* Cd4BeS5(120) surface [I-4]: an ML model of the study of adsorption in HSE06+D4 (starting from r2SCAN+rVV10's structures) S* adsorption energy ΔE_ads (hybrid DFT, HSE06+D4) 0.64 eV
* AlSnNbO6(100) surface [Cmmm]: ML-RPBE nitrogen adsorption energy calculated with the RPBE functional 2.22 eV